Machine-learning estimates for real and hypothetical materials (not simulated directly):

W6LiCCl18 (P1) | ML-r2SCAN+U+rVV10 | hole effective mass: 15.1 m_0